Estimates, from a fitted model

# ML-estimated C44 [GPa]; ML-estimated modulus of compression [gigapascals]; ML-estimated volume per atom [Å³]
ScMn2B2O, 120, 173, 10.03
TiMnCo, 76, 163, 13.13
La0.12Ba0.88TiO3, 68, 122, 12.92
Ca6Ga7O19P, 37, 96, 13.90
PbMg0.16Nb0.84O3, 53, 95, 13.71
SrAg3.67Si0.33, 24, 62, 21.7